We used a machine-learned model to estimate what the named method would give for every value below; these are not calculations or measurements. Some random noise has been added.

What does ML-predicted hybrid DFT (HSE06) give for the binding energy (positive if they attract) (between neutral defects) of Si on O's site next to interstitial O in HfO2 (Pca21)? about 3.8 eV.
Entry for the nearest-neighbour configuration of a single O adatom and a single W adatom in ML MoS2 (remark: all defects neutral): ML-predicted hybrid DFT (HSE06) defect-defect binding energy = 2.6 eV.
The complex binding energy for neutral pair from neutral constituents (positive = bound) obtained with ML-predicted hybrid DFT (HSE06) for a defect pair of Na incorporated on the Al sublattice and B at an interstitial site in θ-Al₂O₃ is about 8.6 eV.
The binding energy of the complex for neutral defects (> 0 is attractive) obtained with ML-predicted hybrid DFT (HSE06) for a vacancy on the O sublattice complexed with a Li interstitial defect in ferroelectric orthorhombic HfO2 is 1.4 eV.
The binding energy (positive if they attract) (between neutral defects) obtained with ML-predicted hybrid DFT (HSE06) for Br on As's site next to O on As's site in zinc-blende AlAs (F-43m) is about 0.65 eV.
If ML-predicted hybrid DFT (HSE06) is used for a pair of adjacent defects in ML MoS2 comprising a vacancy on the S sublattice and the Hf-on-Mo substitution, the resulting pair binding energy (neutral charge states, negative if unbound) is 1.7 eV.
For interstitial C next to interstitial F in zinc-blende InP (F-43m), ML-predicted hybrid DFT (HSE06) gives the pair binding energy (> 0 is attractive) for neutral pair from neutral constituents as about 0.8 eV.
Next is an Au interstitial defect adjacent to a substitutional Ti dopant in cubic diamond (C), where ML-predicted hybrid DFT (HSE06) puts the association energy (isolated defects minus complex) for neutral pair from neutral constituents at 2.4 eV.
Applied to a vacancy of N next to interstitial Cu in h-BN (P63/mmc), ML-predicted hybrid DFT (HSE06) gives the pairing energy (neutral defects, positive if bound) as about 4.2 eV.
Our ML-predicted hybrid DFT (HSE06) estimate of the pairing energy (neutral defects, > 0 is attractive) for a vacancy of O next to interstitial O in Si2N2O (Cmc21) is 7.64 eV.
Property: binding energy Eb (positive means attraction) for neutral pair from neutral constituents; system: a pair made of interstitial O and Ta incorporated on the Ge sublattice (O(i)–Ta(Ge)) in α-quartz GeO2; ML-predicted hybrid DFT (HSE06) value: 3.36 eV.
For a complex of a vacancy on the In sublattice and substitutional Ni on the In site in ZB indium(III) phosphide, the association energy (energy cost of separating the pair) for neutral defects expected from ML-predicted hybrid DFT (HSE06) is about -0.2 eV.
This section concerns a vacancy of Zn next to Si on Te's site in ZnTe (F-43m), whose E_bind (neutral defects, positive means attraction) in ML-predicted hybrid DFT (HSE06) is about 0.8 eV.
In the ML-predicted hybrid DFT (HSE06) description of the complex formed by lanthanum incorporated on the gallium sublattice and an interstitial copper atom (La_Ga–Cuᵢ) in CuAu-I ordered InGaAs₂ (ordered mixed crystal), the binding energy of the complex for neutral pair from neutral constituents (positive = bound) is 0.87 eV.
The table lists the ML-predicted hybrid DFT (HSE06) pair dissociation energy (energy needed to split the neutral pair into isolated neutral defects) for the W adatom immediately neighbouring Cd substituting for W in ML WS2 as about 6.0 eV.
ML-predicted hybrid DFT (HSE06) predicts the binding energy of the complex (isolated defects minus complex) for neutral defects for the vacancy–ruthenium complex (VAs–RuB) in cubic BAs to be 3.4 eV.
At the ML-predicted hybrid DFT (HSE06) level, the neutral-state binding energy for the first-neighbour pair formed by an extra Ag atom on the monolayer and Sc at a site normally held by Mo in ML MoSe2 is 1.8 eV.
